| Compound | Method | Mass density (ρ) [g/cm³] |
|---|---|---|
| Ge19S33Si4Te44 glass | an ML model of a learned potential | 4.13 |
| amorphous Sb19As36Se18Te27 | an ML model of a learned potential | 5.25 |